NdAl(BO3)2 (Cmmm), neutral missing O atom (VO), under oxygen-rich conditions by ML-r2SCAN meta-GGA → formation energy 6.35 eV
intermetallic BaPd2Al (P63/mmc) by ML-r2SCAN meta-GGA → plasma frequency 4.75 eV
intermetallic Mo10Re3Al (R3) by ML-r2SCAN meta-GGA → formation energy -0.05 eV per atom
SeO3 (111) (P21/c), from the bulk band edges by ML-HSE06 hybrid DFT → ionization potential 10.47 eV
K7Mo3O13 (P-1) by ML-r2SCAN+U → shear modulus 11.7 GPa
junction between CdS and In0.375Al0.625As0.5Sb0.5, strained to In0.5625Al0.4375Sb (001) by ML-HSE06+SOC (remark: this method failed a lab check) → hole barrier from the first layer into the second -1.21 eV
Ba4Cu2MgScO5TeSeF (P4/nmm) by ML-HSE06+D3 → estimated band gap 2.24 eV
Sr7Ca3Sc6TiO21 (R-3c) by ML-r2SCAN meta-GGA (remark: without LO-TO splitting) → highest zone-center phonon frequency 742 cm⁻¹
ZrW2O8 (zirconium tungsten oxide) (P213), Cl replacing O (ClO) by ML-HSE06 hybrid DFT (remark: further charges may be stable) → transition level above valence band (+1/0) 3.86 eV
N-terminated Ti3AlN(001) (antiperovskite structure) with a K(110) overlayer by ML-r2SCAN+rVV10 (remark: this method failed a lab check) → work of separation 0.75 J/m²
monolayer WS2 on CuZn(110) by ML-r2SCAN+rVV10 → unrelaxed work of separation 0.53 J/m²
amorphous SiYON (20.3 at.% Si, 19.5 at.% Y, 40.3 at.% O and 19.8 at.% N) by ML-r2SCAN with HSE06's shift (remark: a learned potential made the glass; this method failed a lab check) → estimated Tauc gap 4.54 eV
intermetallic Ti4V2NiAu (Imm2) by ML-r2SCAN meta-GGA → plasma frequency 2.22 eV
amorphous S83Mg17 oxynitride with 40% N by an ML model of a learned potential → density 3.15 g/cm³
intermetallic Mn3IrAl (P212121) by ML-r2SCAN meta-GGA → plasma frequency 1.85 eV
SrZnO2 (strontium zinc oxide) (Pna21) by ML-r2SCAN meta-GGA → mean electron effective mass 0.37 electron masses